{"formula": "Na2MnCl6", "sg": "Fm-3m", "case": "(111) surface", "xc": "an ML model of the study of adsorption in HSE06+D4 (starting from r²SCAN's structures)", "E_ads of CO (HSE06+D4) [eV]": -0.21}
{"formula": "BaPd3Ga2", "sg": "#191", "case": "(10-11) surface plane", "xc": "ML-RPBE", "DFT-RPBE OH adsorption energy [eV]": -0.69}
{"formula": "Ta3Zn2Si4", "sg": "#5", "case": "(001) surface plane", "xc": "ML-RPBE", "adsorption energy of atomic nitrogen at the GGA-RPBE level [eV]": -0.94}
{"formula": "Th2Pt2In", "sg": "#127", "case": "(111) surface plane", "xc": "ML-r2SCAN meta-GGA", "DFT-r2SCAN OH adsorption energy [eV]": -2.00}
{"formula": "CuFe2S4", "sg": "#227", "case": "(100) surface plane", "xc": "an ML model of the study of adsorption in HSE06 (starting from r²SCAN's structures)", "ΔE_ads(CO) at the HSE06 level [eV]": -0.60}
{"formula": "Zn5Be3", "sg": "#140", "case": "(102) surface plane", "xc": "an ML model of the study of adsorption in HSE06 (starting from r²SCAN's structures)", "HSE06 adsorption energy of H [eV]": -0.28}
{"formula": "ScPd2Al", "sg": "#225", "case": "(110) surface plane", "xc": "ML-r2SCAN meta-GGA", "adsorption energy E_ads of H at the r2SCAN level [eV]": -0.54}
{"formula": "Li5InS4", "sg": "#11", "case": "(10-1) surface plane", "xc": "an ML model of the study of adsorption in HSE06 (starting from r²SCAN+rVV10's structures)", "HSE06 adsorption energy of H [eV]": 1.17}
{"formula": "YZrRhIr", "sg": "#99", "case": "(100) surface plane", "xc": "ML-RPBE", "adsorption energy of atomic oxygen at the GGA-RPBE level [eV]": -2.13}
{"formula": "Mn4HfS4", "sg": "I-42m", "case": "(001) surface", "xc": "ML-RPBE", "DFT-RPBE CO adsorption energy [eV]": -0.49}
{"formula": "Hf3B4", "sg": "Immm", "case": "(150) surface", "xc": "ML-RPBE", "DFT-RPBE CO adsorption energy [eV]": -2.09}
{"formula": "SrMg3In9", "sg": "#12", "case": "(010) surface plane", "xc": "ML-RPBE", "adsorption energy of atomic carbon at the GGA-RPBE level [eV]": 3.71}
{"formula": "ScNbZn17", "sg": "#160", "case": "(0001) surface plane", "xc": "ML-r2SCAN meta-GGA", "adsorption energy E_ads of N at the r2SCAN level [eV]": -1.16}
{"formula": "NaAlSi", "sg": "#129", "case": "(201) surface plane", "xc": "ML-RPBE", "DFT-RPBE CH3 adsorption energy [eV]": 0.75}
{"formula": "Cu2CaSiSe4", "sg": "#31", "case": "(010) surface plane", "xc": "ML-RPBE", "adsorption energy of atomic hydrogen at the GGA-RPBE level [eV]": 1.41}
{"formula": "sodium niobate (NaNbO3)", "sg": "#194", "case": "(10-11) surface plane", "xc": "ML-r2SCAN meta-GGA", "DFT-r2SCAN OH adsorption energy [eV]": 1.05}
{"formula": "LaSn2", "sg": "#65", "case": "(221) surface plane", "xc": "ML-RPBE", "adsorption energy of atomic hydrogen at the GGA-RPBE level [eV]": -0.03}
{"formula": "TbReCo", "sg": "Imma", "case": "(001) surface", "xc": "ML-RPBE", "adsorption energy of atomic hydrogen at the GGA-RPBE level [eV]": -0.77}
{"formula": "Y2ZrBe2GaIr", "sg": "#99", "case": "(001) surface plane", "xc": "ML-BEEF-vdW, on RPBE's structures", "H adsorption energy (BEEF-vdW) [eV]": -0.48}
{"formula": "Ni20Ga3B6", "sg": "#225", "case": "(111) surface plane", "xc": "an ML model of the study of adsorption in HSE06+D4 (starting from r²SCAN's structures)", "energy change on chlorine adsorption using the HSE06 hybrid functional with Grimme's D4 dispersion [eV]": -1.66}
{"formula": "CaLa2Ti3C4N", "sg": "#215", "case": "(110) surface plane", "xc": "ML-RPBE", "adsorption energy of atomic carbon at the GGA-RPBE level [eV]": 1.75}
{"formula": "Er2CaSb2", "sg": "#127", "case": "(110) surface plane", "xc": "ML-r2SCAN meta-GGA", "DFT-r2SCAN CO adsorption energy [eV]": -2.32}
{"formula": "SrTi3Au5", "sg": "#187", "case": "(10-10) surface plane", "xc": "ML-RPBE", "adsorption energy of atomic sulfur at the GGA-RPBE level [eV]": -2.56}
{"formula": "NbPt6In", "sg": "#123", "case": "(103) surface plane", "xc": "ML-RPBE", "adsorption energy of atomic nitrogen at the GGA-RPBE level [eV]": 0.21}
{"formula": "YZrSc", "sg": "I4/mmm", "case": "(001) surface", "xc": "ML-RPBE", "adsorption energy of atomic oxygen at the GGA-RPBE level [eV]": -2.95}
{"formula": "chromium phosphide (CrP)", "sg": "#141", "case": "(112) surface plane", "xc": "an ML model of the study of adsorption in HSE06 (starting from r²SCAN's structures)", "ΔE_ads(OH) at the HSE06 level [eV]": -0.50}
{"formula": "Zr4NbN4", "sg": "#87", "case": "(001) surface plane", "xc": "ML-RPBE", "DFT-RPBE OH adsorption energy [eV]": -1.40}
{"formula": "Ra2CaNpO6", "sg": "#12", "case": "(20-1) surface plane", "xc": "ML-RPBE", "adsorption energy of atomic oxygen at the GGA-RPBE level [eV]": 2.12}
{"formula": "AcThSi4Rh4", "sg": "#25", "case": "(010) surface plane", "xc": "ML-RPBE", "adsorption energy of atomic carbon at the GGA-RPBE level [eV]": 2.67}
{"formula": "MnCuGe2", "sg": "P4/nmm", "case": "(112) surface", "xc": "ML-RPBE", "adsorption energy of atomic hydrogen at the GGA-RPBE level [eV]": -0.02}
{"formula": "Y5GaTe4", "sg": "I4/m", "case": "(310) surface", "xc": "ML-RPBE", "adsorption energy of atomic nitrogen at the GGA-RPBE level [eV]": -0.75}
{"formula": "Co16S7", "sg": "#180", "case": "(10-11) surface plane", "xc": "an ML model of the study of adsorption in HSE06 (starting from r²SCAN+rVV10's structures)", "HSE06 adsorption energy of O [eV]": 0.28}